Estimates, from a fitted model

ML-estimated band gap [eV]:
trigonal PrBO3 (space group P-3m1) | 5.6
rhombohedral YTi3B4O12 (space group R32) | 2.0
Gd3SiWNO11 | 3.7
Ca0.06Ba2.94InS4Cl | 3.4
Rb2Sb | 0.62
K0.64Tl0.16Fe1.6Se2 | 0.64
Cs2RbEu3Sb2S8 | 1.7
CeMnAsSe | 0.8